Estimates, from a fitted model

For each compound: ML-estimated stiffness coefficient C12 [GPa]; ML-estimated isotropic shear modulus [GPa]; ML-estimated Young's modulus E [GPa]; ML-estimated Debye temperature [K]
CuFeTmSrS5 46.6 29.0 74 287
YAg0.3Au0.7 66 34.2 93 226
Nb0.41Mo0.59 (Im-3m) 151 90 245 388
NbSr 25.1 13.0 33.3 174
In2BSb3 38.9 27.9 69 233
SnNi2Eu 66 32.6 84 217
AlMnSc 37.1 57 141 427
KCl0.61Br0.39 7.4 8.8 22.0 202
AlSi 51 47.2 117 504
FeH2 69 71 178 640
As0.7Pb0.3 28.6 18.9 47.5 175
Sn0.96Ge0.04 37.1 19.8 53 203
WS3 19.1 20.2 50 212
Ni0.4Rh1.6 180 125 327 455
SAu 29.7 14.0 36.1 143
Al8Fe4La 34.2 75 185 493